Neural-network predictions for real and hypothetical materials.

When In0.0625Al0.875Ga0.0625N/In0.0625Al0.6875Ga0.25N, (10−10) orientation, at the in-plane lattice constant of GaN is calculated with ML-HSE06+SOC (remark: this method failed a lab check), the CBO (In0.0625Al0.6875Ga0.25N relative to In0.0625Al0.875Ga0.0625N) is -0.24 eV. We ran ML-HSE06 on O6SeSr2Zn in Cm and found that its predicted band gap is 2.53 eV. We ran ML-r2SCAN with HSE06 band edges on the V(Li) defect in lithium lead oxide Li4PbO4 in Cmcm (remark: further charges may be stable) and found that its (0/1−) level relative to the valence band maximum is 1.36 eV. We ran ML-HSE06, on the structure from r2SCAN+rVV10 on the lead sulfide PbS2 in Cm and found that its ε_∞ (HSE06) is 9.1. We ran ML-r2SCAN with HSE06 band edges on the V(As) defect in gallium aluminum arsenide GaAlAs2 in P-4m2 (at the allowed chemical potentials that minimize its formation energy) (remark: further charges may be stable) and found that its defect formation energy E^f for a mid-gap Fermi level is 3.07 eV. When the palladium telluride PdTe in P4/mmm is calculated with ML-r2SCAN+rVV10, the predicted band gap is 0.00 eV. We ran ML-r2SCAN on the Y-Rh-In compound Y12Rh6In in Im-3 and found that its plasma energy ħω_p is 1.71 eV. When C4H9ClO in P21/c is calculated with ML-HSE06, the predicted band gap is 7.05 eV. We ran ML-r2SCAN+rVV10 with HSE06 band edges on the As(Ca) defect in calcium zirconium oxide Ca3ZrO5 in I4/mcm (at the allowed chemical potentials that minimize its formation energy) (remark: further charges may be stable) and found that its defect formation energy E^f for a mid-gap Fermi level is 1.49 eV. We ran ML-HSE06 on the hafnium vanadium cobalt nitride Hf10V3Co2N20 in C2/m and found that its predicted band gap is 0.27 eV. We ran ML-r2SCAN+rVV10 with HSE06 band edges on an YB12 (100) contact on CaWO4 (112) (remark: this method failed a lab check) and found that its Schottky barrier Φ_n is 0.95 eV. We ran ML-HSE06 on amorphous Si0.64Al0.26Ta0.1O1.37N0.36 (remark: a learned potential made the glass) and found that its predicted band gap (tail states included) is 4.07 eV. When a single O ↔ Ti site swap in barium chromium titanium oxide Ba3CrTi2O9 in C2/m (charge: 0) is calculated with ML-r2SCAN+U, the formation energy of a pair of neighbouring anti-site defects is 8.23 eV. When amorphous Zn52Sn37Sb11 oxide is calculated with ML-r2SCAN (remark: a learned potential made the glass), the ε(0) is 14.6. When a (0001) slab of Ni-Ir-Pd compound Ni8Ir14Pd3 in P-3m1 is calculated with ML-RPBE, the E_vac − E_F is 4.81 eV. When the strontium nickel arsenide SrNi3As3 in Pm-3 is calculated with ML-r2SCAN, the r2SCAN plasma frequency is 3.35 eV. We ran ML-r2SCAN on a neutral O vacancy in Na3Bi2O6 in P2/c (O-rich) and found that its ΔE_f is 1.02 eV. We ran ML-r2SCAN on Ge5SiSn in P2221 (300 K) and found that its κ_lat without phonon-isotope scattering is 22.8 W m⁻¹ K⁻¹. When Al8Ba8NbPd7Sb16 in P-1 is calculated with ML-r2SCAN, the shear modulus G is 27.1 GPa. We ran ML-r2SCAN+rVV10 with HSE06 band edges on a SrPd2 (100) contact on Sb2Se3 (100) (remark: this method failed a lab check) and found that its Schottky barrier Φ_n is 0.45 eV. When RuPtIn in P-62m is calculated with ML-r2SCAN, the plasma energy ħω_p is 3.48 eV. We ran ML-r2SCAN on amorphous Fe58B26P16 (remark: a learned potential made the glass) and found that its mass density (ρ) is 6.59 g/cm³. We ran ML-r2SCAN+rVV10 on amorphous Al0.49Lu0.27Ca0.17Zr0.07O1.09N0.24 (remark: a learned potential made the glass) and found that its E_form is -3.03 eV per atom. We ran an ML model of the study of adsorption in HSE06+D4 (starting from r2SCAN's structures) on an AgCl6Cs2Fe double perovskite(311) slab and found that its E_ads(H) from HSE06+D4 is -0.14 eV. When an As2BaSc3(0001) slab in P-3m1 is calculated with ML-RPBE, the N adsorption energy (RPBE) is -1.64 eV. When amorphous Al0.55Zr0.33Mg0.12O1.31N0.2 is calculated with ML-r2SCAN+rVV10 (remark: a learned potential made the glass), the Young's modulus (Y) is 146 GPa. We ran ML-r2SCAN on aluminum containing dissolved tellurium at 550 kelvin and found that its free energy change per solute atom on segregation from the bulk to grain boundaries is -1.09 eV. When I-42d AgGaS2(101) on Cc Cu2SnS3(010) is calculated with ML-r2SCAN+rVV10 (remark: this method failed a lab check), the W_sep is 0.79 J/m². When Ge3O12TeZn7 in C2 is calculated with ML-r2SCAN, the predicted band gap is 1.57 eV. We ran ML-HSE06 on the manganese iron cobalt fluoride MnFeCoF7 in P-1 and found that its high-frequency dielectric constant ε_∞ is 2.34. We ran ML-r2SCAN on Ag8Ca3CdCr3GeS16 in P1 and found that its hole effective mass m_p* is 1.64 m₀. We ran ML-r2SCAN+rVV10 with HSE06 band edges on Pm-3m TiTc(100) on P42/mnm ZnF2(100) (remark: this method failed a lab check) and found that its Schottky barrier Φ_n is 1.17 eV.